crystal	space group	system	method	remark	result
RaSc2Si3O10	P21/m	Sc on Ra's site	ML-HSE06	further charges may be stable	transition level above valence band (+1/0) 4.61 eV
MgSc2S4 (001) surface	P2/m	-	ML-r²SCAN	-	surface energy 0.57 J/m2
Ba3Al7Si16	P-43n	-	ML-r²SCAN	-	estimated band gap 0.00 eV
Cd2P2O7	C2/m	-	ML-r²SCAN	-	mean lattice thermal conductivity with one isotope of each element at 300 K by the Boltzmann equation in r2SCAN 3.03 W/(m K)
MnFe2TiO6	Pna21	-	ML-r2SCAN+U and HSE06	-	electronic permittivity 5.48
KC4O3SF9	P21/c	-	ML-r2SCAN+rVV10	-	hole mass 16.5 m_e
CsF5	P1	-	ML-r²SCAN	-	hole mass 12.0 m_e
Na3SrNb4O12	P42mc	-	ML-r²SCAN	-	plasma frequency 2.75 eV
amorphous zirconium yttrium oxide (Y/(Zr+Y) = 0.47)	-	-	ML-r2SCAN+rVV10	a learned potential made the glass	density 5.36 g/cm³
BaCa3Ti4Sn2O16	Cmcm	-	ML-DD-RSH-CAM with spin-orbit coupling	-	estimated band gap 4.95 eV
MgRuGa2	I4/mmm	-	ML-r²SCAN	-	shear modulus 59 GPa
NbO on ZnO(0001)	-	-	ML-r²SCAN	-	interface energy -3.16 J/m²
Ca2CdBeBr8	I-4	-	ML-r2SCAN+rVV10	-	bulk modulus 26.6 GPa
VIr3 on Si(111), with N segregated at the interface	-	-	ML-r2SCAN with HSE06 band edges	this method failed a lab check	electron barrier 0.76 eV
amorphous Si72B23La5 oxynitride with 38% N	-	-	ML-r2SCAN+rVV10	a learned potential made the glass	density 2.69 g/cm³
Sc3Ti3C4	P-3m1	-	ML-PBEsol	-	resistivity at 300 K 30.2 μΩ cm
In0.375Al0.625As0.5625Sb0.4375/In0.9375Al0.0625As0.625P0.375 heterostructure, coherently strained to (110)-oriented InAs0.8125Sb0.1875	-	-	ML-HSE06 with spin–orbit coupling	this method failed a lab check	electron barrier from the first layer into the second -0.74 eV
ZnSnF6	R-3	Nb on Zn's site	ML-r2SCAN with HSE06 band edges	further charges may be stable	transition level above valence band (0/-1) 6.17 eV
Si2B11P	Cmc21	boron interstitial migration, ion charge: 2, path: the easiest	ML-HSE06 on a learned potential's paths	-	migration barrier 0.67 eV
ScFe6P4	P-6m2	(0001) surface	ML-r²SCAN	-	adsorption energy of NH3 by r2SCAN -1.35 eV
Sr5Mg5CuNb4O20	P1	-	ML-r2SCAN, quasi-harmonic to first order	-	mean linear thermal expansion at 300 K by r2SCAN 9.8 10⁻⁶/K
Nb2Ga2As2PtO12 (121) surface	Pbcm	from the bulk band edges	ML-r²SCAN	-	ionization potential 6.17 eV
Ca3LaH9	P2/m	-	ML-r²SCAN	-	shear modulus 34.5 GPa
KSrYWO6	P42/mmc	-	ML-r2SCAN+rVV10	-	estimated band gap 2.95 eV
Be6GaAs5O20	C2/c	-	ML-r²SCAN	-	bulk modulus 110 GPa
Bi18WS3N24O3	P-1	-	ML-HSE06	-	electronic permittivity 8.5
ErBi on ZnO(000-1)	-	-	ML-r²SCAN	-	interface energy -3.07 J/m²
ZrV2O6	C2/m	vanadium–zirconium anti-site defect pair, charge: 0	ML-r²SCAN	-	energy to exchange two nearby atoms 1.14 eV
I4/mcm Ba3TiS5(001) on P21 Te2O5(100), fit 2	-	-	ML-r2SCAN+rVV10 with HSE06 band edges	-	valence offset (film less substrate) 2.40 eV
BaLa2Te4	Pnma	-	ML-r²SCAN	-	electronic permittivity by r2SCAN 7.42
NdYBr3	C2/m	-	ML-r2SCAN+rVV10	-	mean lattice thermal conductivity with one isotope of each element at 300 K by the Boltzmann equation in r2SCAN 2.70 W/(m K)
AgC2N3 (011) surface	Pnma	from the bulk band edges	ML-r2SCAN+rVV10	-	ionization potential 6.30 eV